Surrogate-model predictions for known or invented materials (not simulated directly).

ML-DFT (r2SCAN) run on amorphous Ta48Ga39Al13 oxide (remark: a learned potential made the glass) finished: low-frequency dielectric constant = 13.0
ML-DFT (r2SCAN) run on amorphous Si87Hf13 oxide (remark: a learned potential made the glass) finished: low-frequency dielectric constant = 4.71